Surrogate-model predictions

Task: estimate the ML-predicted DFT-HSE06 result for an As dopant on an O site complexed with a Ti dopant on a Hf site (As_O–Ti_Hf) in monoclinic HfO2 (remark: shallow levels aren't counted).
Answer: transition level above valence band (-1/-2) 4.3 eV